The numbers that follow are not calculations or measurements: all are machine-learned estimates of what the specified method would give. Some random noise has been added.

With the ML-predicted HSE06 functional, the Eb for neutral defects (positive if bound) for the Sb–vacancy complex (Sb_Mg–Va_O) in rock-salt MgO works out to 2.55 eV.
Our ML-predicted r2SCAN estimate of the interfacial dopant segregation energy for phosphorus on a host lattice site at the plane of contact between RhGa and silicon (100) (remark: an idealized interface) is about -0.9 eV.
At the ML-predicted HSE06 level, the binding energy (positive if they attract) (between neutral defects) for a defect pair of interstitial vanadium and a Ca dopant on a Si site in zinc blende Si0.5Ge0.5 (chemically ordered alloy) is 2.4 eV.
In the case of a zirconium-for-tin substitution paired with a scandium-for-tin substitution in α-SnO, the binding energy Eb for neutral defects (energy released on pairing) from ML-predicted HSE06 is 0.0 eV.
Within the ML-predicted HSE06 approximation, the pairing energy (neutral pair from neutral constituents, energy released on pairing) for H on O's site next to interstitial C in monoclinic HfO2 (P21/c) takes the value 0.5 eV.
If ML-predicted r2SCAN is used for monoclinic tungsten trioxide-type tungsten trioxide (001) coated with gold (111), with 0.20 ML of hydrogen at the boundary (remark: not checked against measurements), the resulting separation energy per unit area (after relaxation, impurity kept on the side that minimizes the energy) is about 0.13 J m⁻².
The value we adopt for the ML-predicted HSE06 incremental binding energy (separate cluster and interstitial minus the combined complex, all neutral) of the complex formed when an extra carbon atom between lattice sites joins the Sb4V cluster in Ge is 1.16 eV.
Based on ML-predicted r2SCAN+rVV10, the relaxed work of separation for the molybdenum (110)-on-hafnium oxide (101) (tetragonal zirconia type) interface carrying hydrogen at 0.11 monolayer coverage (remark: this method failed a lab check: a work of adhesion's change between two substrates) is estimated at about 1.8 J m⁻².
Note on Cu-site Na next to Cu-site Sc in cubic Cu2O (cuprous oxide) (Pn-3m): pairing energy for neutral defects (> 0 is attractive) with ML-predicted HSE06 is about 1.2 eV.
This section concerns interstitial oxygen trapped by the vacancy-centred Sb4V cluster in Ge (germanium) (remark: all defects neutral), whose interstitial trapping energy in ML-predicted HSE06 is about 0.92 eV.
In this work, the work of separation (relaxed separated slabs minus the joined interface, per unit area, with the impurity on its preferred side) for the titanium (0001)/FeB-type titanium monoboride (210) junction incorporating 6.0 atoms/nm² of nitrogen (remark: this method has passed no lab check, and failed one on pairs that react) at the ML-predicted r2SCAN+rVV10 level is 3.7 J m⁻².
The ML-predicted HSE06 number for the pair binding energy for neutral pair from neutral constituents (positive means attraction) of a nickel–nitrogen defect pair (Ni_i–N_O) in tetragonal germanium oxide is about 3.8 eV.
Within the ML-predicted HSE06 approximation, the overall binding energy for a single Se3V defect in Ge (remark: all defects neutral) takes the value about 6.4 eV.
The ML-predicted HSE06 Eb (energy cost of separating the pair) for neutral defects for a defect pair of phosphorus at a substitutional site and yttrium at a substitutional site in Si is about 2.2 eV.
For a pair made of substitutional phosphorus on the carbon site and substitutional nitrogen on the carbon site in 4H-SiC, the complex binding energy (positive means attraction) for neutral pair from neutral constituents at the ML-predicted HSE06 level of theory is 1.8 eV.
What does ML-predicted r2SCAN give for the energy of segregation (dopant at the optimal interface site minus dopant in the semiconductor) of gallium substituting for Si at the silicon (100) face beneath a layer of a-HfTiO4 (remark: an idealized interface; a learned potential made the glass)? about 0.2 eV.
The value we adopt for the ML-predicted HSE06 binding energy (positive if they attract) (between neutral defects) of the Mn-S pair (Mn_Zn–S_Se) in cubic zinc(II) selenide is 0.9 eV.
Note on an extra copper atom between lattice sites at the interface between hafnium nitride (rock salt) and silicon (110) (remark: an idealized interface): energy of segregation (dopant at the optimal interface site minus dopant in the semiconductor) with ML-predicted r2SCAN is -1.5 eV.
